- Y2Cu6Zn (space group P-3m1): ML-r²SCAN volume-normalized absorption cross section of a small nanosphere in water (700–1350 nm) 3.27 μm²/μm³
- MoIr3 (space group Fm-3m): ML-r²SCAN light transmittance τv of a 10 nm layer 7.70 %
- Sr3Ir2H12 (space group P-3m1): ML-r2SCAN shifted to the HSE06 gap + spin-orbit coupling n (E ∥ c, λ = 589 nm) 2.05
- Lu3GaO6 (space group Cmc21): ML-r2SCAN and HSE06 vibrational part of the static dielectric constant 9.5
- Sr4Cr3Ga3C4S11 (space group Pca21): ML-r2SCAN+rVV10 paramagnetic Curie temperature θp -43 K
- MgLi2TeS4 (space group I-42m): ML-r²SCAN elastic tensor component C66 21.4 GPa
- Zn5SnO5 (space group C2/m): ML-r²SCAN elastic tensor component C66 34.2 GPa
- AsVO5 (space group Pnma): ML-r²SCAN gap to the next-higher conduction band 0.01 eV